Surrogate-model predictions

According to surrogate r²SCAN+rVV10, a film of Pb(111) on antifluorite-structured Li₂O(110) (remark: this method failed a lab check: a work of adhesion's change between two substrates) has a work of separation W_sep of 0.51 J m⁻².
At the surrogate r²SCAN+rVV10 level, a HoTl(100)/Cu(100) stack shows a work of separation W_sep of 2.88 J m⁻².
At the surrogate r²SCAN+rVV10 level, Pnma PtSi(011) on C2/m TaSb2(20-1) shows a work of separation W_sep of 1.56 J m⁻².
According to surrogate r²SCAN+rVV10, a TaB₂(0001)/Ta₂N(0001) stack has a work of separation W_sep of 7.84 J m⁻².
According to surrogate r²SCAN+rVV10, an InSe(0001) (P6̄m2)/Sr₄As₂O(001) stack has a work of separation W_sep of 0.44 J m⁻².
According to surrogate r²SCAN+rVV10, a bcc W(111)/ZrTe₃(101̄) stack has a work of separation W_sep of 2.5 J m⁻².
According to surrogate r²SCAN+rVV10, an Y₂C₃(100)/Ge(100) stack (remark: this method failed a lab check: work of separation) has a work of separation W_sep of 2.11 J m⁻².
According to surrogate r²SCAN+rVV10, Fm-3m Ag(110) on Fm-3m AcH2(110) has a work of separation W_sep of 1.83 J m⁻².
According to surrogate r²SCAN+rVV10, an YMg(100)/ZnCr₂O₄(100) stack (remark: this method failed a lab check: work of separation) has a work of separation W_sep of 4.05 J m⁻².
According to surrogate r²SCAN+rVV10, a Pt(100)/NbSi₂(0001) stack has a work of separation W_sep of 5.07 J m⁻².
According to surrogate r²SCAN+rVV10, an YPt₂(100)/K(100) stack has a work of separation W_sep of 1.33 J m⁻².
According to surrogate r²SCAN+rVV10, Fd-3m LaNi2(110) on Pm-3m Pd3Sn(111) has a work of separation W_sep of 2.92 J m⁻².
At the surrogate r²SCAN+rVV10 level, a SrNb₄O₆(001)/AgAlO₂(101̄0) stack (remark: this method failed a lab check: work of separation) shows a work of separation W_sep of 1.14 J m⁻².
According to surrogate r²SCAN+rVV10, a SrZnF₄(001)/rhombohedral LaAlO₃(011̄2) stack has a work of separation W_sep of 1.31 J m⁻².
At the surrogate r²SCAN+rVV10 level, R-3 CaSnO3(01-12) on Pm-3m SrTiO3(110) shows a work of separation W_sep of 1.37 J m⁻².
According to surrogate r²SCAN+rVV10, a NiAl(111)/hexagonal MoTe₂(0001) stack (remark: this method failed a lab check: work of separation) has a work of separation W_sep of 1.08 J m⁻².
At the surrogate r²SCAN+rVV10 level, Cmcm SrSn(001) on Fd-3m C(100) (remark: this method failed a lab check: work of separation) shows a work of separation W_sep of 1.81 J m⁻².
At the surrogate r²SCAN+rVV10 level, a Cu₂GeTe₃(101)/1T'-MoTe₂(001) stack shows a work of separation W_sep of 0.46 J m⁻².
At the surrogate r²SCAN+rVV10 level, a film of Pb(001) on shcherbinaite-structured V₂O₅(001) (remark: this method failed a lab check: a work of adhesion's change between two substrates) shows a work of separation W_sep of 0.62 J m⁻².
At the surrogate r²SCAN+rVV10 level, a MoB(001)/Ho(0001) stack shows a work of separation W_sep of 3.7 J m⁻².
According to surrogate r²SCAN+rVV10, a HoRh(110)/SrWO₄(101) stack (remark: this method failed a lab check: work of separation) has a work of separation W_sep of 1.04 J m⁻².
According to surrogate r²SCAN+rVV10, a tetragonal MoO₂(100)/Nb₂B₃(010) stack has a work of separation W_sep of 3.01 J m⁻².
At the surrogate r²SCAN+rVV10 level, a Ti₃Al(0001)/hexagonal NbN(101̄0) stack shows a work of separation W_sep of 4.06 J m⁻².
According to surrogate r²SCAN+rVV10, a CaZn₂As₂(101̄1)/Ca₃BN₃(110) stack has a work of separation W_sep of 0.79 J m⁻².